compound; space group; method; result
tellurium in aluminum at 650 K; -; ML-DFT (r2SCAN); free energy of segregation to grain boundaries -1.08 eV
RbZnAs; #12; ML-r2SCAN+rVV10; mean electron effective mass 0.169 electron masses